interface of InP$_{0.1875}$As$_{0.8125}$ with GaSb$_{0.9375}$As$_{0.0625}$, strained to GaSb (110); ML-HSE06+SOC (remark: this method failed a lab check); hole barrier from the first layer into the second -0.62 eV
Al0.3125Ga0.6875Sb/Al0.0625Ga0.9375As0.25Sb0.75 on In0.125Ga0.875Sb(110); ML-HSE06+SOC (remark: this method failed a lab check); hole barrier from the first layer into the second -0.08 eV
Ge/In0.4375Al0.5Ga0.0625As0.75P0.25 on In0.25Al0.75Sb(001); ML-HSE06+SOC (remark: this method failed a lab check); hole barrier from the first layer into the second 0.83 eV
interface of In$_{0.125}$Al$_{0.75}$Ga$_{0.125}$N with Al$_{0.75}$In$_{0.25}$N, strained to GaN (0001); ML-HSE06+SOC (remark: this method failed a lab check); hole barrier from the first layer into the second -0.21 eV
interface of In$_{0.125}$Al$_{0.3125}$Ga$_{0.5625}$P with Al$_{0.8125}$Ga$_{0.1875}$As$_{0.1875}$P$_{0.8125}$, strained to GaAs (001); ML-HSE06+SOC (remark: this method failed a lab check); hole barrier from the first layer into the second 0.19 eV
interface of AlSb with Ga$_{0.75}$Al$_{0.25}$Sb, strained to Al$_{0.0625}$Ga$_{0.9375}$Sb (001); ML-HSE06+SOC (remark: this method failed a lab check); hole barrier from the first layer into the second -0.34 eV
GaAs0.375Sb0.625/Al0.4375Ga0.5625As on InP(001); ML-HSE06+SOC (remark: this method failed a lab check); hole barrier from the first layer into the second 0.60 eV
interface of Ga$_{0.9375}$Al$_{0.0625}$As with AlAs, strained to InAs (001); ML-HSE06+SOC (remark: this method failed a lab check); hole barrier from the first layer into the second 0.51 eV